Throughout this document, values are a machine-learned model's estimates of what the named functional would produce, not calculations or measurements. Some random noise has been added.

Turning to the Cr-on-Al substitution and a single Cl atom replacing N in adjacent positions in the wurtzite AlN lattice, the estimated HSE06 complex binding energy (sum of the two neutral formation energies minus that of the neutral pair) amounts to 0.9 eV.
The estimated HSE06 data give the defect-pair binding energy for a pair of adjacent defects in monolayer WSe2 comprising Br at a site normally held by Se and the Al adatom (remark: all defects neutral) as about 1.2 eV.
Estimated HSE06 puts the pair binding energy (energy of the isolated neutral defects minus that of the neutral pair) for one Sc atom adsorbed on the sheet with Be on the Te sublattice as its nearest neighbour in monolayer MoTe2 at 1.3 eV.
The estimated HSE06 value of the pairwise binding energy for Fe substituting for Hf next to an extra Au atom between lattice sites in HfSiO4 (remark: all defects neutral) is about 3.5 eV.
Within estimated HSE06, the pairwise binding energy for substitutional S on the As site next to Pt substituting for In in InGaAs2 (P-4m2) (remark: all defects neutral) comes to 0.0 eV.
